Q: What does ML-r²SCAN give for non-crystalline As₁₃S₇Sb₅₄Si₂₆ (remark: a learned potential made the glass)?
A: The static dielectric constant is 25.0.

Q: What does ML-r²SCAN give for non-crystalline 23.5La2O3-44.4SiO2-32.1SrO (mol%) (remark: a learned potential made the glass)?
A: The estimated gap with tail states is 4.26 eV.

Task: estimate the ML-r2SCAN+rVV10 with HSE06 band edges result for ML PbI₂/1T-TaSe₂ (remark: this method failed a lab check).
Answer: electron barrier 0.73 eV

Task: estimate the ML-r²SCAN result for LaWB₄ in No. 55.
Answer: static dielectric constant 37.0

Task: estimate the ML-GW (G0W0@r2SCAN) result for HfTe₃ in No. 63.
Answer: estimated band gap 0.56 eV

Q: What does ML-r²SCAN give for SeNi6Cu in P-6m2?
A: The plasma frequency is 2.92 eV.

Task: estimate the ML-HSE06 + spin-orbit coupling result for Cd₀.₆₈₇₅Zn₀.₃₁₂₅Se/In₀.₈₇₅Al₀.₀₆₂₅Ga₀.₀₆₂₅P, (001) orientation, at the in-plane lattice constant of InP (remark: this method failed a lab check).
Answer: hole barrier from the first layer into the second -0.32 eV

Q: What does an ML model of the study of adsorption in HSE06 (starting from r2SCAN's structures) give for the BaSrFe₃Si₂Ni(1 1 1) surface in No. 65?
A: The adsorption energy of C by HSE06 is 2.11 eV.

Q: What does ML-r2SCAN+U give for Cu₃GeTa₂NbO₁₁ in No. 20 (at 300 K)?
A: The isotopically pure lattice thermal conductivity is 1.91 W/(m K).

Q: What does ML-r2SCAN+rVV10 give for CuGe₆Se₇S in No. 6?
A: The estimated band gap is 0.00 eV.

Q: What does ML-r2SCAN with HSE06 band edges give for Sc₅Si₃ in contact with Si (001), with Y segregation (remark: this method failed a lab check)?
A: The electron barrier is 0.14 eV.

Q: What does ML-r²SCAN give for La₂Ce₆Nb₉Cu₃O₄₂ in No. 2?
A: The formation energy is -2.94 eV per atom.

Task: estimate the ML-RPBE result for the (001) surface of SrCo3P2 in C2/m.
Answer: adsorption energy of N by RPBE 0.08 eV

Task: estimate the ML-r2SCAN+rVV10 result for Al (111) on a Sn-ended CaSnO₃ (010) substrate (remark: this method failed a lab check).
Answer: work of separation 2.20 J/m²

Task: estimate the ML-r2SCAN+rVV10 with HSE06 band edges result for ML WSSe (Se side down)/Al (111) (remark: this method failed a lab check).
Answer: electron barrier 0.87 eV

Task: estimate the ML-r²SCAN result for Cs₂LaLuO₄ in No. 164.
Answer: hole mass 3.04 m_e

Task: estimate the ML-HSE06 result for SnSc₄Se₇ in No. 8.
Answer: estimated band gap 1.09 eV

Q: What does ML-r²SCAN give for Cs4H2Te in Cmmm?
A: The estimated band gap is 2.38 eV.

Q: What does ML-r²SCAN give for Zr₃Sc₉V₄₆ in No. 225?
A: The shear modulus is 30.9 GPa.

Task: estimate the ML-RPBE result for the Sr₂Pd₇(011̄5) surface in No. 166.
Answer: adsorption energy of O by RPBE 0.32 eV

Task: estimate the ML-r2SCAN+rVV10 result for BaNbO₃ (100) covered by Ag (110) (remark: this method failed a lab check).
Answer: work of separation 1.34 J/m²

Task: estimate the ML-PBEsol result for the (1-10) surface of Ti3O3N2 in P-1.
Answer: ionization potential 6.17 eV

Task: estimate the ML-r²SCAN result for the Sc₂H₂Sn(101̄0) surface in No. 194.
Answer: work function 3.73 eV

Q: What does ML-r2SCAN+rVV10 give for two-layer CaB₂N₂H₁₀ (remark: this method failed a lab check)?
A: The work of separation is 0.277 J/m².

Q: What does ML-r2SCAN+U give for Co₃Sn₉O₄F₂₀ in No. 67?
A: The bulk modulus is 40.4 GPa.

Q: What does ML-r2SCAN+rVV10 give for Rb₂Cd₂Hg₆MoO₁₂ in No. 74?
A: The estimated band gap is 1.34 eV.

Task: estimate the ML-r2SCAN+rVV10 with HSE06 band edges result for a CdTe (100)/K₂S₃ (010) stack.
Answer: valence offset (film less substrate) 0.47 eV

Task: estimate the ML-r2SCAN+rVV10 result for Bi₂B₃N₃TeI in No. 155.
Answer: formation energy -0.86 eV per atom

Q: What does ML-r²SCAN give for a-Al₅₉B₁₈Mo₉W₁₄ (remark: a learned potential made the glass; the modulus is about 15% above a fully relaxed glass's)?
A: The Young's modulus is 155 GPa.

Task: estimate the ML-r²SCAN result for the Rh₃Si–amorphous HfO₂ interface, with 7 O/nm² at the interface (remark: a learned potential made the glass).
Answer: unrelaxed work of separation 2.73 J/m²

Q: What does ML-r2SCAN+U+rVV10 and HSE06 give for Ca₂FeO₃I in No. 129?
A: The electronic permittivity is 4.28.

Q: What does ML-HSE06 with spin-orbit coupling where it matters, averaged at 300 K, over all directions give for ordered CdGe₀.₅Si₀.₅N₂ in No. 82?
A: The mean hole mass in HSE06 is 1.26 mₑ.